Surrogate-model predictions

When the ScB$_{12}$(100)/YRh$_{2}$(100) interface is calculated with ML-predicted r²SCAN+rVV10, the work of separation is 4.44 J/m².
When the CoGa(111)/Ge(111) interface is calculated with ML-predicted r²SCAN+rVV10 (remark: this method failed a lab check: work of separation), the work of separation is 3.46 J/m².
When P-3m1 Ag2F(10-10) on Pm-3m YAg(110) is calculated with ML-predicted r²SCAN+rVV10, the work of separation is 3.24 J/m².
When the CoGe(100)/TiSi(110) interface is calculated with ML-predicted r²SCAN+rVV10, the work of separation is 3.35 J/m².
We ran ML-predicted r²SCAN+rVV10 on the Cu$_{3}$NbSe$_{4}$(100)/Cu$_{3}$VSe$_{4}$(100) interface and found that its work of separation is 1.26 J/m².
We ran ML-predicted r²SCAN+rVV10 on the TeO$_{2}$(100)/HfGeO$_{4}$(001) interface and found that its work of separation is 0.42 J/m².
We ran ML-predicted r²SCAN+rVV10 on the LaRh(001)/LaOF(001) interface (remark: this method failed a lab check: work of separation) and found that its work of separation is 1.21 J/m².
When the RbLuSe$_{2}$(10$\bar{1}$4)/Mg$_{3}$P$_{2}$O$_{8}$(011) interface is calculated with ML-predicted r²SCAN+rVV10, the work of separation is 0.65 J/m².
We ran ML-predicted r²SCAN+rVV10 on I4/mcm Nb5Si3(110) on P42/mnm ZnF2(100) (remark: this method failed a lab check: work of separation) and found that its work of separation is 1.87 J/m².
When the NiAl(110)/Bi$_{2}$O$_{2}$Te(103) interface is calculated with ML-predicted r²SCAN+rVV10 (remark: this method failed a lab check: work of separation), the work of separation is 1.28 J/m².
When the ScRh$_{3}$(100)/Zr$_{5}$Te$_{4}$(110) interface is calculated with ML-predicted r²SCAN+rVV10, the work of separation is 2.69 J/m².
When P63/mmc V2AlC(0001) on Fddd TiGe2(010) is calculated with ML-predicted r²SCAN+rVV10, the work of separation is 4.18 J/m².